formula  symmetry  case  theory  remark  result
Ge0.90625Si0.09375/Cd0.375Zn0.625S heterojunction, pseudomorphic on GaAs(110)  -  -  ML-HSE06 with spin–orbit coupling  this method failed a lab check  valence band lineup (Si0.09375Ge0.90625 measured from Zn0.625Cd0.375S) 2.0 eV
Ge1 Mg12 N4 P3  Im-3m  neutral missing N atom (V_N), under nitrogen-rich conditions  ML-r2SCAN meta-GGA  -  ΔE_f 2.4 eV
Fe1 Ir1 O6 Tl2  R-3  -  ML-HSE06 hybrid DFT  -  estimated E_gap 0.1 eV
ZrSi/amorphous HfO2  -  -  ML-r2SCAN meta-GGA  a learned potential made the glass  unrelaxed work of separation 2.4 J m⁻²
Cr1 Fe4 W1 Zr8  P-1  -  ML-r2SCAN meta-GGA  -  estimated E_gap 0.0 eV
Ni4B3/GaN(0001) metal-semiconductor junction  -  -  ML-r2SCAN meta-GGA  -  interface energy E_int 1.8 J m⁻²
F4 K1 Pd1  Cm  -  ML-r2SCAN meta-GGA  -  effective mass of electrons 2.2 m_e
Y3Ir/amorphous HfO2, with 4.5 interfacial O atoms per nm²  -  -  ML-r2SCAN meta-GGA  a learned potential made the glass; this method failed a lab check  metal gate effective work function 3.3 eV
Fm-3m SrO(100) on R-3 CaSnO3(01-12), fit 4  -  -  ML-r2SCAN+rVV10 with HSE06 band edges  -  valence band lineup (SrO measured from CaSnO3) 0.9 eV
BaZrO3/BaTiO3 heterojunction, pseudomorphic on K0.5Na0.5Ta0.5Nb0.5O3(001)  -  -  an ML model of a dielectric-dependent hybrid with spin–orbit coupling  this method failed a lab check  valence band lineup (BaZrO3 measured from BaTiO3) -0.6 eV
O1 Se7 Zn8  F-43m  neutral missing O atom (V_O), under oxygen-rich conditions  ML-r2SCAN meta-GGA  -  ΔE_f 3.8 eV
Zr0.39Si0.26Al0.22B0.13O1.24N0.39 glass  -  -  ML-r2SCAN+rVV10  a learned potential made the glass  mass density (ρ) 3.9 g/cm³
As1 P3 Sn2 Zn2  C2  Sb atom occupying a Sn lattice site (Sb_Sn), optimal growth conditions for forming the defect  ML-r2SCAN with HSE06 band edges  further charges may be stable  formation energy with the Fermi level at midgap 1.0 eV
As1 Be1 P1 Si1 (110) surface  I212121  -  ML-r2SCAN+rVV10  -  surface energy σ 1.3 J m⁻²
Al7 Gd8 O24 Sc1  C2/m  -  ML-r2SCAN meta-GGA  -  bulk elastic modulus 207 GPa
Ca1 O7 S2 (01-1) surface  P-1  from the bulk band edges  ML-r2SCAN meta-GGA  -  ionization energy 8.9 eV